Estimates from a network trained on simulations for materials that may not exist (not simulated directly).

1. In3GaN4 (Cm), O on N's site: ML-HSE06 hybrid DFT (remark: further charges may be stable) (+1/0) defect level above the top of the valence band 1.0 eV
2. LaMg2InGa (I4mm): ML-r2SCAN meta-GGA estimated bandgap energy 0.0 eV